Estimated by a model fitted to DFT

Within ML-HSE06, the nearest-neighbour configuration of Ge on the Ga sublattice and substitutional F on the As site in CuAu-I ordered InGaAs2 (an ordered alloy) is found to have a pair binding energy for a Fermi level at the conduction band's bottom of 0.61 eV.
Ca on W's site next to Zr on W's site in 2H-WS2 was studied in ML-HSE06, where its binding energy (Fermi level at mid-gap) equals -0.14 eV.
A complex of substitutional F on the N sublattice and Si on the B site in BN [F-43m] was studied in ML-predicted HSE06 (remark: shallow levels aren't counted), where its transition level above valence band (+3/+2) equals 2.12 eV.
Interstitial Cu diffusion in Si2N2O [Cmc21] (orthorhombic, charge -1) was studied in surrogate r2SCAN, where its migration enthalpy equals 0.42 eV.
Within estimated HSE06, the H interstitial paired with a single Na interstitial at nearest-neighbour distance in wurtzite ZnO [P63mc] is found to have a complex binding energy with E_F at mid-gap of -0.33 eV.
The C_O-Si_La complex in hexagonal La2O3 [P-3m1] was studied in surrogate HSE06, where its charge-conserving binding energy for C_O(-1) + Si_La(+1) → C_O–Si_La(0) equals 1.34 eV.
Within ML-estimated hybrid DFT (HSE06), an interstitial F atom neighboring an interstitial vanadium atom in monoclinic hafnium(IV) oxide (remark: shallow levels aren't counted) is found to have a (+1/0) defect level below the bottom of the conduction band of 2.15 eV.
A complex of a P atom occupying an O site and a Be atom at an interstitial site in monoclinic Ga2O3 was studied in ML-HSE06 (remark: shallow levels aren't counted), where its ε(+7/+5) above the valence band maximum equals 0.96 eV.